tungsten (110)/bismite-structured bismuth oxide (−101) interface / ML-r²SCAN+rVV10 / interfacial separation 1.6 Å
triclinic SnSrAsHS5 (space group P-1), at T = 300 K / ML-r²SCAN+rVV10 / median mean free path of heat-carrying phonons 17 nm
monoclinic ReRb4CsO6 (space group C2/m) / ML-r²SCAN + SOC / spin-splitting coefficient αCB 0.000 eV Å
cubic CuLiCs2F6 (space group P-43m) / ML-r²SCAN / splitting between the top valence band and the next same-spin band 0.00 eV
rhombohedral ScBi2CaO6 (space group R3) / ML-r²SCAN+U and HSE06 / largest longitudinal piezoelectric voltage constant 61 mV m/N
niobium-tin–β-Ga2O3 (001) interface / ML-r²SCAN with HSE06 band edges (remark: this method failed a lab check) / Schottky barrier height for holes 4.0 eV
tetragonal Pd4Ni2Si3P (space group P4mm) / ML-r²SCAN / atomic volume 13 Å³ per atom
rhombohedral Sn3Zn3Ca2Br8Cl8 (space group R-3m) / ML-HSE06+D3 / theoretical density 3.6 g/cm³